Machine-learning estimates, not calculations

Within surrogate HSE06, the C_Al substitutional defect immediately neighbouring Zn occupying one Al site in 2H-AlN (remark: shallow levels aren't counted) is found to have a transition level for -2/-3 relative to the VBM of 5.38 eV.
Within estimated HSE06, a nearest-neighbor pair of substitutional Na on the Ga sublattice and B at a Ga site in wurtzite GaN is found to have a binding energy associated with B_Ga(0) + Na_Ga(+1) → B_Ga–Na_Ga(+1) of 1.02 eV.
Within estimated r2SCAN, interstitial Ru diffusion in ZnO (P63mc) (wurtzite, charge +1) is found to have a kinetic barrier to long-range diffusion of 0.83 eV.
A single Al atom replacing Sn with Ag substituting for Sn as its nearest neighbour in litharge-type SnO was studied in ML-predicted HSE06, where its fixed-charge binding energy for Ag_Sn(0) + Al_Sn(+1) → Ag_Sn–Al_Sn(+1) equals 0.28 eV.
Within estimated HSE06, the Al-on-Sc substitution immediately neighbouring the Cr_i defect in bixbyite Sc2O3 is found to have a binding energy of the neutral pair of 0.6 eV.
Within estimated HSE06, Ge on the Zr sublattice and Sr on the Hf sublattice side by side in HfZrO4 (Pc) (an ordered alloy) is found to have an equilibrium binding energy at the host's own trapped hole's level of 0.32 eV.
Within ML-estimated HSE06, Sn on Ge's site next to W on Ge's site in zinc-blende SiGe (F-43m) (an ordered alloy) is found to have a pair binding energy for a Fermi level at mid-gap of 0.03 eV.
O occupying one As site in the first coordination shell of the Se-on-As substitution in zinc-blende GaAs was studied in estimated HSE06 (remark: shallow levels aren't counted), where its transition level above valence band (+2/0) equals 0.54 eV.
Within ML-estimated HSE06, the F_O-Co_i pair in monoclinic Ga2O3 (remark: shallow levels aren't counted) is found to have a +3/+2 thermodynamic level (from VBM) of 2.07 eV.
Within ML-estimated HSE06, Y at a site normally held by Hf as a nearest neighbour of the S_O substitutional defect in m-HfO2 is found to have a binding energy associated with S_O(+6) + Y_Hf(-1) → S_O–Y_Hf(+5) of 1.65 eV.
Within estimated DFT-HSE06, a boron substitutional neighboring the vanadium interstitial in cubic diamond (C) is found to have an E$_b$ (E$_F$ at the CBM, positive means attraction) of -0.1 eV.
A nearest-neighbor pair of niobium at an indium site and substitutional beryllium on the indium sublattice in c-In2O3 was studied in ML-estimated HSE06, where its binding energy when E_F lies at mid-gap equals 1.03 eV.
The As_Sn-Si_Sn pair in rutile SnO2 was studied in ML-estimated HSE06, where its binding energy (positive if they attract) (As_Sn(+1) + Si_Sn(0) → As_Sn–Si_Sn(+1)) equals 0.21 eV.
Within ML-HSE06, the 0 state of Ga on interstitial sites in ZnTe (zinc-blende) is found to have a migration barrier of 0.94 eV.
Interstitial Na beside a P_Al substitution in rhombohedral LaAlO3 (R-3c) was studied in estimated HSE06, where its complex binding energy for total charge +1 equals 0.34 eV.
Within ML-predicted r2SCAN, interstitial C atoms [+4] in Y3Al5O12 (garnet) is found to have a migration energy of 1.44 eV.